Machine-learning estimates, not calculations

[ML-estimated HSE06] SiC (F-43m), H on the C site paired with a C vacancy in charge state -2, 3C: energy barrier for diffusion (excluding formation) = 3.34 eV
[surrogate r2SCAN] Ga2O3 (C2/m), migration of interstitial Pd, β-phase, charge 0: energy barrier for diffusion (excluding formation) = 0.33 eV
[surrogate r2SCAN] Si2N2O (Cmc21), interstitial aluminum diffusion, orthorhombic, charge 0: migration enthalpy = 0.74 eV
[ML-predicted HSE06] Si, C_i in charge state +2, diamond-cubic: energy barrier for diffusion (excluding formation) = 0.63 eV